Predictions of a model fitted to DFT for materials that may not exist.

an ML model of the study of adsorption in HSE06+D4 (starting from r²SCAN's structures) predicts that the (210) surface of ScMo2Ni2C2 (space group P4/m) has an E$_{ads}$(C) from HSE06+D4 of 1.4 eV.

ML-RPBE predicts that titanium(IV) oxide(110) (space group P4$_{2}$/mnm, No. 136) has a ΔE_OH* (RPBE) of 1.8 eV.